Surrogate-model predictions

[estimated HSE06 hybrid DFT] bixbyite In2O3 (Ia-3), I on O's site next to interstitial Co (remark: shallow levels aren't counted): (6+/4+) charge transition level above the VBM = 0.03 eV